- SrPdSn2Ge in I4mm, tetragonal: ML-DFT (r2SCAN) largest principal plasma frequency 4.60 eV